bilayer MgFe2Se4; ML-r²SCAN+rVV10 (remark: this method failed a lab check); work of separation 0.318 J/m²
bilayer CoPS4; ML-r²SCAN+rVV10 (remark: this method failed a lab check); work of separation 0.264 J/m²